Rough figures, taken from calculations and perturbed at random

crystal	case	theory	remark	result
β-Ga2O3	iron at a gallium site next to an In_Ga substitution	approximate HSE06	-	pair binding energy (Fe_Ga(+1) + In_Ga(0) → Fe_Ga–In_Ga(+1)) 0.09 eV
rhombohedral LaAlO3	Mg substituting for Al in the first coordination shell of one Sr atom in place of a host La atom	approximate HSE06	the host may rearrange around Mg_Al–Sr_La(+2)	complex binding energy, Mg_Al(+2) + Sr_La(0) → Mg_Al–Sr_La(+2) 0.85 eV
wurtzite ZnO	F-on-O substitution paired with Cu at a site normally held by Zn at nearest-neighbour distance	approximate HSE06	-	binding energy, neutral complex from neutral partners 1.01 eV
α-quartz SiO2	interstitial H in the first coordination shell of Ga on the Si sublattice	approximate HSE06	-	binding energy (positive if they attract) (Ga_Si(-1) + H_i(-1) → Ga_Si–H_i(-2)) -0.53 eV